ML-r²SCAN gives a-SiO2/(Sc,Yb)Ox/a-HfO2 (Sc:Yb = 50:50 in the interlayer) (remark: a learned potential made the glass; this method failed a lab check; the HfO2 is largely crystalline) a threshold voltage shift of -0.179 V.
ML-r²SCAN gives amorphous SiO2/HfO2 with an oxide layer of 75% Ga and 25% Y (remark: a learned potential made the glass; this method failed a lab check; the HfO2 is largely crystalline) a threshold voltage shift of -0.034 V.